As2S3 (arsenic trisulfide) (C2/m, #12) was studied in ML-r²SCAN and r²SCAN+rVV10, where its optical dielectric constant equals 11.9.
Within ML-r²SCAN with HSE06's shift, melt-quenched amorphous Hf₀.₅₇Al₀.₃₂Si₀.₁₁O₁.₈₄ (remark: a learned potential made the glass; this method failed a lab check) is found to have a predicted Tauc gap of 5.74 eV.
Within ML-PBEsol, Rh3Fe3Zn3Mn2 (Cm, #8) is found to have an electrical resistivity at 300 K of 36.9 micro-ohm cm.
CrN(100) (Fm-3m) on top of LaRhO3(100) (Pnma) was studied in ML-r²SCAN+rVV10 (remark: this method failed a lab check), where its work of separation per unit area equals 2.22 J/m^2.
the (001) Pt3TmSi2 surface (C2/m, #12) was studied in ML-r2SCAN, where its E_vac − E_F equals 3.44 eV.
Within ML-HSE06, selenium on the sulfur site in W3Se5S5 (P21, #4) (remark: further charges may be stable) is found to have a (+/0) charge transition level above the VBM of 0.01 eV.
Within ML-r²SCAN+rVV10, ZnCuAgSiS4 (I-4, #82) is found to have a mean κ_lat at 300 K with no phonon–isotope scattering (r2SCAN phonon BTE) of 2.33 W/(m·K).
Within ML-r2SCAN, SrCu3SiPd6Se6 (P4/nmm, #129) is found to have a bulk modulus B_0 of 94 GPa.